crystal & symmetry & theory & electron-polaron mass m_pol [m_e] \\
\hline
rhombohedral SnAg2Br4 & R32 & ML-r2SCAN+rVV10 and r2SCAN & 1.18 \\
monoclinic LaN2 & C2/m & ML-r2SCAN meta-GGA & 1.11 \\
MgCa4S5 & C2/c & ML-r2SCAN+rVV10 and r2SCAN & 0.64 \\
orthorhombic Fe2Tl5NpK2O12 & Pca2_1 & ML-r2SCAN meta-GGA & 4.02 \\
CdRh2Se4 & R3 & ML-r2SCAN meta-GGA & 0.399 \\
monoclinic VGaO4 & C2/m & ML-r2SCAN meta-GGA & 11.5 \\
monoclinic CsTaZnSiHg2S8 & P2_1 & ML-r2SCAN+rVV10 and r2SCAN & 1.64 \\
rhombohedral Cs6OBr4 & R-3c & ML-r2SCAN+rVV10 and r2SCAN & 0.78 \\
orthorhombic MnGe3O8 & Cmmm & ML-r2SCAN meta-GGA & 1.74 \\
β-K2SO4-type Tl2SeO4 & - & ML-r2SCAN meta-GGA & 2.23 \\
monoclinic SnKCsGePS6 & Pc & ML-r2SCAN+rVV10 and r2SCAN & 2.70 \\
tetragonal AlCsF4 & P4/mbm & ML-r2SCAN meta-GGA & 1.57 \\